compound; symmetry; method; plasma frequency [eV]
Sr5Mg2N; I4/mcm; ML-DFT (r2SCAN); 2.3